Estimates for ideal, clean interfaces

perovskite GdScO₃ (100) on a TiO₂ (101) (P4₂/mnm) substrate by ML-estimated r2SCAN+rVV10 → work of separation (WoS) 1.61 J/m^2
Pm-3m KZnF3(100) on P4/nmm PrOI(001) by ML-estimated r2SCAN+rVV10 → work of separation (WoS) 0.37 J/m^2
Fd-3m MgCu2(100) on Pm-3m Sc3InN(100) by ML-estimated r2SCAN+rVV10 → work of separation (WoS) 2.51 J/m^2
trigonal ZrTe₂ (0001) on a TiO₂ (110) (P4₂/mnm) substrate by ML-estimated r2SCAN+rVV10 (remark: this method failed a lab check: work of separation) → work of separation (WoS) 0.22 J/m^2
Fm-3m YB12(111) on P6/mmm HfB2(0001) by ML-estimated r2SCAN+rVV10 → work of separation (WoS) 8.73 J/m^2
tetragonal MoO₂ (001) on a tetragonal W₂B (001) substrate by ML-estimated r2SCAN+rVV10 → work of separation (WoS) 3.69 J/m^2
Pm-3m TlBr(100) on I-42d SiO2(001) by ML-estimated r2SCAN+rVV10 → work of separation (WoS) 0.49 J/m^2
fcc Au (100) on a PbFCl-type LaSF (101) substrate by ML-estimated r2SCAN+rVV10 (remark: this method failed a lab check: work of separation) → work of separation (WoS) 1.05 J/m^2
Fm-3m TaN(100) on F-43m SiGe(110) by ML-estimated r2SCAN+rVV10 (remark: this method failed a lab check: work of separation) → work of separation (WoS) 1.98 J/m^2
β-W (110) on an AlB2-type ThNi₂ (101̄1) substrate by ML-estimated r2SCAN+rVV10 → work of separation (WoS) 4.25 J/m^2
orthorhombic Y₄C₅ (010) on a zircon-type HfSiO₄ (101) substrate by ML-estimated r2SCAN+rVV10 (remark: this method failed a lab check: work of separation) → work of separation (WoS) 2.02 J/m^2
rhombohedral Sb (011̄5) on a tetragonal CrO₂ (100) substrate by ML-estimated r2SCAN+rVV10 → work of separation (WoS) 0.95 J/m^2
monoclinic Sr₂Ru₃O₁₀ (100) on an A15 Cr₃Si (111) substrate by ML-estimated r2SCAN+rVV10 → work of separation (WoS) 3.6 J/m^2
orthorhombic Cu₂GeTe₃ (010) on a β-Ta₂N (112̄1̄) substrate by ML-estimated r2SCAN+rVV10 → work of separation (WoS) 1.98 J/m^2
cubic TiRu (110) on a tetragonal AgGaS₂ (101) substrate by ML-estimated r2SCAN+rVV10 (remark: this method failed a lab check: work of separation) → work of separation (WoS) 2.51 J/m^2
tetragonal SrGa₄ (112) on a cubic LaPd₃ (110) substrate by ML-estimated r2SCAN+rVV10 → work of separation (WoS) 2.64 J/m^2